Crystal; Functional; Work per unit area to rigidly separate the interface [J/m²]
monolayer arsenene on TaC(100); ML-r2SCAN+rVV10; 0.93